Estimates, from a fitted model

For each compound: ML-estimated forbidden gap [eV]; ML-estimated dielectric constant; ML-estimated fusion temperature [K]; ML-estimated room-temperature thermal conductivity [W/(m K)]; ML-estimated bulk modulus B [GPa]
K3Rb9V4S16: 2.26, 7.9, 1020, 0.86, 18.9
MnTlSe4: 1.15, 19.0, 877, 0.89, 30.1
Hg0.999Eu0.001ClBr [Pnma]: 3.55, 12.6, 505, 0.447, 15.1
Cl3IO4Sb4: 2.72, 27.7, 695, 1.21, 26.8
GdIO: 4.51, 11.9, 1767, 2.73, 38.1
Na2O19S4Ta4: 4.13, 18.7, 1198, 2.15, 42.7
GdP3Zn3: 0.71, 19.7, 1531, 3.43, 73
As2Ba2CaO8: 5.29, 14.6, 1754, 2.11, 77